Crystal, Space group, Theory, Predicted band gap [eV]
Co2O9Sc4, P-3c1, ML-evGW0, 3.4
Cu2F8MgPb, P-1, ML-HSE, 4.2
BaBr16Hf2K4Na2, P21/c, ML-HSE, 4.6
Cs2F3O3Re, Pm, ML-HSE, 5.0